Estimates from a network trained on simulations for real and hypothetical materials:

We ran ML-r2SCAN+rVV10 and r2SCAN on Sr2BiInTe5 (Cmc21) and found that its maximum longitudinal g coefficient is 45 mV m/N.

When Sr8MgPd2 (C2/m) is calculated with ML-DFT-r2SCAN, the ωp,min is 1.92 eV.

When barite-type caesium perchlorate is calculated with ML-DFT-r2SCAN, the band gap Eg neglecting spin-orbit coupling (r2SCAN) is 6.76 eV.

We ran ML-r2SCAN+rVV10 shifted to the HSE06 gap on C10H6O2S2 (P21/c) and found that its direct absorption edge (α = 1 μm⁻¹) is 2.95 eV.